{"formula": "Zn15Ni3Rh16", "sg": "I-4", "xc": "ML-r2SCAN", "formation energy [eV/atom]": -0.31}
{"formula": "KUSiO5(OH)", "sg": "P21", "xc": "ML-r2SCAN", "formation energy [eV/atom]": -2.74}
{"formula": "monoclinic Bi2La6As8O23", "sg": "P2_1/m", "xc": "ML-r2SCAN+rVV10", "formation energy [eV/atom]": -2.37}
{"formula": "orthorhombic Nb2LiO4", "sg": "Imm2", "xc": "ML-HSE06", "formation energy [eV/atom]": -2.49}